1. cubic NaCl(100)/hexagonal CdSe(101̄0) interface: ML-r2SCAN+rVV10 with HSE06 band edges VBM of the film relative to the substrate -2.24 eV
2. monoclinic As₂Se₃(010)/hexagonal YCuO₂(112̄2) interface, fit 2: ML-r2SCAN+rVV10 with HSE06 band edges VBM of the film relative to the substrate 0.11 eV
3. rhombohedral SrCN₂(011̄2)/rhombohedral Al₂O₃(0001) interface: ML-r2SCAN+rVV10 with HSE06 band edges VBM of the film relative to the substrate 2.02 eV
4. P42/mnm ZnSb2O6(101) on P63/mmc BN(0001): ML-r2SCAN+rVV10 with HSE06 band edges VBM of the film relative to the substrate -1.97 eV
5. P63/mmc MoSe2(0001) on P-4m2 AlInAs2(112) [zincblende (110)], fit 2: ML-r2SCAN+rVV10 with HSE06 band edges VBM of the film relative to the substrate -0.03 eV
6. monoclinic NdS₂(100)/c-BN(100) interface: ML-r2SCAN+rVV10 with HSE06 band edges (remark: 4f levels left out) VBM of the film relative to the substrate 0.68 eV
7. rhombohedral YI₃(0001)/hexagonal BaAgSb(0001) interface: ML-r2SCAN+rVV10 with HSE06 band edges VBM of the film relative to the substrate -3.17 eV
8. Fm-3m CaF2(110) on Imma Ca3GeO(110): ML-r2SCAN+rVV10 with HSE06 band edges VBM of the film relative to the substrate -7.25 eV
9. hexagonal K₃Sb(0001)/rutile CoF₂(100) interface: ML-r2SCAN+rVV10 with HSE06 band edges VBM of the film relative to the substrate 3.13 eV
10. cubic KZnF₃(100)/cubic C(110) interface, fit 2: ML-r2SCAN+rVV10 with HSE06 band edges VBM of the film relative to the substrate -0.73 eV
11. hexagonal MoS₂(0001)/hexagonal CuAlO₂(101̄0) interface: ML-r2SCAN+rVV10 with HSE06 band edges VBM of the film relative to the substrate 0.51 eV
12. R3m GeTe(11-20) on Fm-3m CaF2(110): ML-r2SCAN+rVV10 with HSE06 band edges VBM of the film relative to the substrate 5.02 eV
13. Fd-3m Ge(100) on Pnnm RuP2(101): ML-r2SCAN+rVV10 with HSE06 band edges VBM of the film relative to the substrate 0.53 eV
14. rhombohedral Ga₂O₃(101̄1)/tetragonal LiOH(001) interface: ML-r2SCAN+rVV10 with HSE06 band edges VBM of the film relative to the substrate -0.99 eV
15. orthorhombic CaZrO₃(100)/hexagonal InN(101̄0) interface: ML-r2SCAN+rVV10 with HSE06 band edges VBM of the film relative to the substrate -2.05 eV
16. trigonal AgScSe₂(101̄0)/monoclinic ZrO₂(110) interface: ML-r2SCAN+rVV10 with HSE06 band edges VBM of the film relative to the substrate 3.09 eV
17. trirutile MgTa₂O₆(100)/cubic BAs(110) interface: ML-r2SCAN+rVV10 with HSE06 band edges VBM of the film relative to the substrate -3.77 eV
18. I222 Ag2BaSnSe4(001) on I-42d CuInS2(101): ML-r2SCAN+rVV10 with HSE06 band edges VBM of the film relative to the substrate 0.68 eV
19. orthorhombic AgCuS(001)/rhombohedral Al₂O₃(0001) interface: ML-r2SCAN+rVV10 with HSE06 band edges VBM of the film relative to the substrate 2.32 eV
20. tetragonal K₂PdCl₄(201)/cubic BaSnO₃(110) interface: ML-r2SCAN+rVV10 with HSE06 band edges VBM of the film relative to the substrate 0.11 eV
21. monoclinic Cu₂GeS₃(010)/rhombohedral LaAlO₃(011̄2) interface: ML-r2SCAN+rVV10 with HSE06 band edges VBM of the film relative to the substrate 2.20 eV
22. rock-salt MgO(100)/half-Heusler TaRuSb(110) interface: ML-r2SCAN+rVV10 with HSE06 band edges VBM of the film relative to the substrate -3.39 eV
23. rhombohedral InSe(0001)/cubic CaSe(100) interface: ML-r2SCAN+rVV10 with HSE06 band edges VBM of the film relative to the substrate -0.51 eV
24. cubic Na₂S(111)/β-TeO₃(101̄1) interface: ML-r2SCAN+rVV10 with HSE06 band edges VBM of the film relative to the substrate 1.82 eV